Estimates, from a fitted model

# ML-estimated band gap [eV]; ML-estimated formation enthalpy [eV/at.]; ML-estimated thermal conductivity [W/(m K)]; ML-estimated incompressibility [GPa]
InPS3 | 2.4 -0.49 1.51 30
Sr₀.₂Ca₁.₈CrWO₆ | 1.0 -2.80 3.04 170
Cs₂AgPSe₄ | 2.0 -0.78 0.408 16
Li₂ZrTi₂Ag₆S₁₀ | 1.5 -0.92 0.449 53
Li₂HC₃N₃O₃ | 5.4 -0.92 2.19 21
LiEu₄PS₄Se₃ | 1.7 -1.80 1.18 46
Al1.4Ga0.6O3 | 7.2 -3.11 10.5 220
Sn₀.₇₉₇₆Ge₀.₁₉₉₄Se | 0.9 -0.41 0.83 34
Eu₂SnO₄ (europium tin oxide) | 2.0 -2.84 3.02 120
AgIn0.95Cr0.05O2 | 2.6 -1.28 5.4 130
CaZrS2.5O0.5 | 2.4 -2.31 1.85 80
Y2CaZnO5 | 4.8 -3.31 2.54 130
TePPt | 0.64 -0.47 6.8 120
Hg₃Br₅ (mercury bromide) | 3.1 -0.57 0.440 14
Mg₃V₂SnS₁₀ (magnesium vanadium tin sulfide) | 1.4 -1.06 1.22 41
KB₃P₂Se₁₀ | 2.5 -0.36 1.41 18
tetragonal La₃Ce₇Te₁₄O (No. 142) | 1.0 -1.88 0.67 52
NH9NiC2O4Br2 | 3.6 -0.73 1.61 19
La0.87Ca2.13Te4 | 1.2 -1.67 1.45 41
Fe₂Si₃ (iron silicide) | 0.57 -0.34 10.6 180
Ba₅AlInTe₈ (barium aluminum indium telluride) | 1.8 -1.53 0.62 29
Lu₀.₈₁Fe₀.₁₉PO₄ | 3.5 -3.08 4.58 120
Cu₂CdFeS₀.₅Se₃.₅ | 0.73 -0.40 2.02 59
HgCuISe | 1.7 -0.30 0.65 33